Approximate values from a learned model

| Compound | Space group | Case | Method | E$_f$ (close antisite pair) [eV] |
|---|---|---|---|---|
| Mn$_2$NbO$_6$ | Cm | Mn and Nb on each other's sites, charge: 0 | ML-r2SCAN+rVV10 | 0.0 |
| Nb$_2$Zn | P4$_2$/mnm | Zn and Nb on each other's sites, charge: 0 | ML-r2SCAN | 1.2 |
| BaNiInO$_4$ | P2$_1$/c | Ba and Ni on each other's sites, charge: 0 | ML-r2SCAN+U | 4.0 |
| NbVNi$_2$Ge$_4$ | Imma | Ni and Nb on each other's sites, charge: 0 | ML-r2SCAN | 1.8 |